Surrogate-model predictions

We ran ML-predicted r2SCAN+rVV10 on Pm-3n Nb3Pt(110) on I4/m Nb5Se4(110) and found that its work of separation is 2.9 J/m².

When Ir2P(111) on a hexagonal BN(0001) substrate is calculated with ML-predicted r2SCAN+rVV10 (remark: this method failed a lab check: work of separation), the work of separation is 0.3 J/m².

We ran ML-predicted r2SCAN+rVV10 on AgScO2(01-12) on a HfSe2(0001) substrate and found that its work of separation is 0.5 J/m².

We ran ML-predicted r2SCAN+rVV10 on Cr(100) on a TlCl(100) substrate (remark: this method failed a lab check: work of separation) and found that its work of separation is 0.4 J/m².

When Bi4Se3(0001) on a hexagonal ZnS(10-10) substrate is calculated with ML-predicted r2SCAN+rVV10 (remark: this method failed a lab check: work of separation), the work of separation is 0.3 J/m².

We ran ML-predicted r2SCAN+rVV10 on MgSiN2(100) on an AgScO2(01-12) substrate and found that its work of separation is 1.8 J/m².

We ran ML-predicted r2SCAN+rVV10 on Si2CN4(100) on a NaH(100) substrate and found that its work of separation is 1.3 J/m².

When R-3m NaTmS2(10-14) on F-43m AlP(110) is calculated with ML-predicted r2SCAN+rVV10, the work of separation is 0.9 J/m².